## RbLuHf2ScAl3O12 in P2_1/m, #11
ML-r²SCAN0 results
low-frequency dielectric constant: 11

## Cs3Ni2Se4 in P-1, #2
ML-r²SCAN and r²SCAN+rVV10 results
low-frequency dielectric constant: 9

## BiCuF5 in C2/c, #15
ML-r²SCAN+U and HSE06 results
low-frequency dielectric constant: 13

## IrPtP4 in Pbca
ML-DFT-r2SCAN results
low-frequency dielectric constant: 22

## In32O47S in C2, #5
ML-r²SCAN and PBEsol+U results
low-frequency dielectric constant: 13

## C22H20CdN6O10 in Pm, #6
ML-DFT-r2SCAN results
low-frequency dielectric constant: 4.6

## NaZn3InS5 in P1
ML-DFT-r2SCAN results
low-frequency dielectric constant: 8

## C10H18O4Pb in P-1, #2
ML-DFT-HSE06 results
low-frequency dielectric constant: 5.0